# Estimates from a network trained on simulations for known or invented materials (not calculations)

## Co2FeTa2O8 (C2/c)
ML-r2SCAN+U and HSE06 results
vibrational frequency with the highest IR intensity: 533 1/cm

## CsBe2HF6 (C2/c)
ML-DFT (r2SCAN) results
vibrational frequency with the highest IR intensity: 2026 1/cm

## YGa<sub>3</sub>(BO<sub>3</sub>)<sub>4</sub> (P-1, triclinic)
ML-DFT (r2SCAN) results
vibrational frequency with the highest IR intensity: 1313 1/cm

## RbLaCr<sub>2</sub>O<sub>8</sub> (Pmn2<sub>1</sub>, orthorhombic)
ML-DFT (r2SCAN) results
vibrational frequency with the highest IR intensity: 851 1/cm

## BaGa2SnS6 (P1)
ML-DFT (r2SCAN) results
vibrational frequency with the highest IR intensity: 311 1/cm

## CaFeGeO4F (C2/c)
ML-DFT (r2SCAN) results
vibrational frequency with the highest IR intensity: 658 1/cm

## Sc<sub>6</sub>CdHg<sub>2</sub>Se<sub>12</sub> (C2/c, monoclinic)
ML-r2SCAN+rVV10 and r2SCAN results
vibrational frequency with the highest IR intensity: 194 1/cm

## InReO<sub>4</sub> (P2<sub>1</sub>/c, monoclinic)
ML-r2SCAN and HSE06 results
vibrational frequency with the highest IR intensity: 696 1/cm

## pyrochlore Tm<sub>2</sub>Ti<sub>2</sub>O<sub>7</sub>
ML-DFT (r2SCAN) results
vibrational frequency with the highest IR intensity: 198 1/cm

## TlIn<sub>2</sub>GaF<sub>6</sub> (R-3, rhombohedral)
ML-DFT (r2SCAN) results
vibrational frequency with the highest IR intensity: 386 1/cm

## Zr<sub>5</sub>TiO<sub>12</sub> (Pc, monoclinic)
ML-DFT (r2SCAN) results
vibrational frequency with the highest IR intensity: 373 1/cm

## La<sub>2</sub>ZnTiO<sub>6</sub> (R-3, rhombohedral)
ML-DFT (r2SCAN) results
vibrational frequency with the highest IR intensity: 269 1/cm

## MgMn2O8 (P-3)
ML-r2SCAN+U+rVV10 and HSE06 results
vibrational frequency with the highest IR intensity: 931 1/cm

## BaCaHAu<sub>2</sub>IO<sub>3</sub> (P-1, triclinic)
ML-DFT (r2SCAN) results
vibrational frequency with the highest IR intensity: 1530 1/cm

## MgSnGeO5 (C2/c)
ML-DFT (r2SCAN) results
vibrational frequency with the highest IR intensity: 675 1/cm

## CaNi<sub>2</sub>S<sub>3</sub> (P-3m1, trigonal)
ML-DFT (r2SCAN) results
vibrational frequency with the highest IR intensity: 269 1/cm

## CsAl(NH<sub>2</sub>)<sub>4</sub> (P4/n, tetragonal)
ML-r2SCAN+rVV10 and r2SCAN results
vibrational frequency with the highest IR intensity: 1506 1/cm

## LiCd<sub>4</sub>P<sub>3</sub> (I4/mmm, tetragonal)
ML-DFT (r2SCAN) results
vibrational frequency with the highest IR intensity: 134 1/cm

## Cs2HgRu(CN)6 (Fm-3m)
ML-DFT (r2SCAN) results
vibrational frequency with the highest IR intensity: 2019 1/cm

## Rb<sub>2</sub>NaCrF<sub>6</sub> (Fm-3m, cubic)
ML-r2SCAN+U and HSE06 results
vibrational frequency with the highest IR intensity: 507 1/cm

## PoSBr (P4/nmm, tetragonal)
ML-r2SCAN+rVV10 and r2SCAN results
vibrational frequency with the highest IR intensity: 106 1/cm

## VF<sub>3</sub>·3H<sub>2</sub>O (R3m, rhombohedral)
ML-r2SCAN+U and HSE06 results
vibrational frequency with the highest IR intensity: 3554 1/cm

## ZnGaSeS (Cc, monoclinic)
ML-DFT (r2SCAN) results
vibrational frequency with the highest IR intensity: 277 1/cm

## SbOF (P212121)
ML-DFT (r2SCAN) results
vibrational frequency with the highest IR intensity: 480 1/cm

## Na<sub>7</sub>Mg<sub>2</sub>Hg<sub>2</sub>B<sub>7</sub>Te<sub>3</sub>Se<sub>15</sub> (P1, triclinic)
ML-r2SCAN+rVV10 and r2SCAN results
vibrational frequency with the highest IR intensity: 689 1/cm

## Ag2CsF6Sc (Cm, No. 8)
ML-DFT (r2SCAN) results
vibrational frequency with the highest IR intensity: 438 1/cm

## GeRbS4Tm (P212121, No. 19)
ML-r2SCAN+rVV10 and r2SCAN results
vibrational frequency with the highest IR intensity: 324 1/cm

## CaN4 (P-1)
ML-DFT (r2SCAN) results
vibrational frequency with the highest IR intensity: 1513 1/cm

## ScGa<sub>3</sub>O<sub>6</sub> (P-1, triclinic)
ML-DFT (r2SCAN) results
vibrational frequency with the highest IR intensity: 492 1/cm

## Al3BiGa4O12 (R32, No. 155)
ML-DFT (r2SCAN) results
vibrational frequency with the highest IR intensity: 440 1/cm

## Rb<sub>2</sub>CoTe<sub>2</sub> (Immm, orthorhombic)
ML-r2SCAN+rVV10 and r2SCAN results
vibrational frequency with the highest IR intensity: 167 1/cm

## GaSb3S6 (Cm)
ML-r2SCAN+rVV10 and r2SCAN results
vibrational frequency with the highest IR intensity: 174 1/cm